# Estimates from a network trained on simulations (not simulated directly)

1. C₁₀H₅BrF₆O₃S (P-1): ML-r2SCAN+rVV10 CBM effective mass 6.4 mₑ
2. Ho₈O₂₄SSe₃ (C2/c): ML-r2SCAN+rVV10 CBM effective mass 1.27 mₑ
3. C₂Cl₇Cs₉N₂ (P31m): ML-r2SCAN+rVV10 CBM effective mass 1.14 mₑ
4. RbCeHCl6 (P1): ML-r2SCAN+rVV10 CBM effective mass 48 mₑ
5. Ba₂InO₅Sc (Ima2): ML-r2SCAN CBM effective mass 0.47 mₑ
6. Cs2In6Ge3Te14 (P-3m1): ML-r2SCAN+rVV10 CBM effective mass 0.34 mₑ
7. Ga₂KNaSb₈ (C2/c): ML-r2SCAN+rVV10 CBM effective mass 0.247 mₑ
8. C₃H₆Cl₄N₃O₂V₃ (Cmc2₁): ML-r2SCAN+rVV10 CBM effective mass 15.2 mₑ
9. AlBeF₅ (I4/m): ML-r2SCAN CBM effective mass 0.62 mₑ
10. Be3Ga4AlGe3BN12 (Pc): ML-r2SCAN CBM effective mass 0.30 mₑ
11. Ca₂GeH₂₈C₄₈ (Cmcm): ML-r2SCAN CBM effective mass 1.11 mₑ
12. Ca₂O₁₈Sn₃Sr₄Ti₃ (Fm-3m): ML-r2SCAN, without spin-orbit coupling, over all directions CBM effective mass 2.49 mₑ
13. CuF₆KZn (P-31c): ML-r2SCAN CBM effective mass 45 mₑ
14. GdLiS2 (P21/c): ML-r2SCAN CBM effective mass 1.38 mₑ
15. Co₄Na₅O₉ (C2/m): ML-r2SCAN+U CBM effective mass 5.1 mₑ
16. F₃OSb (P2₁2₁2₁): ML-r2SCAN+rVV10 CBM effective mass 0.57 mₑ
17. AsGd₁₂O₂₈V₃ (Pc): ML-r2SCAN CBM effective mass 14.7 mₑ
18. F₆GaRbZn (Imma): ML-r2SCAN CBM effective mass 0.52 mₑ
19. Rb3HCl2 (P-3m1): ML-r2SCAN+rVV10 CBM effective mass 0.63 mₑ
20. Li₂SO₄·H₂O (P2₁): ML-r2SCAN CBM effective mass 0.60 mₑ
21. CuF₆LiSc (P4₂nm): ML-r2SCAN+U CBM effective mass 25.3 mₑ
22. ZnN2Cl2 (R-3m): ML-HSE06 with spin-orbit coupling where it matters, over all directions CBM effective mass 0.84 mₑ
23. C6H6I2N2O (P-1): ML-r2SCAN+rVV10 CBM effective mass 3.6 mₑ
24. Ag₆Al₄Ca₃Ge₃Se₁₈ (P-1): ML-r2SCAN CBM effective mass 0.32 mₑ
25. CaO₆OsY₂ (R-3): ML-r2SCAN+U CBM effective mass 6.3 mₑ
26. F₆TlVZn (Imma): ML-r2SCAN+U CBM effective mass 17.5 mₑ
27. Cd₃Cs₃F₁₀Rb (I4/mmm): ML-r2SCAN CBM effective mass 0.51 mₑ
28. Pd₂S₃Tl (P-3m1): ML-r2SCAN CBM effective mass 0.42 mₑ
29. Ag₂MoO₄ (Cm): ML-r2SCAN CBM effective mass 1.13 mₑ
30. Fe₇O₃₂P₈Sc (P1): ML-r2SCAN+U CBM effective mass 42 mₑ
31. C₁₄H₄₂CdN₄O₁₆ (C2): ML-r2SCAN+rVV10 CBM effective mass 3.6 mₑ
32. K₂Na₆Te₆Th (P2₁/c): ML-r2SCAN+rVV10 CBM effective mass 2.66 mₑ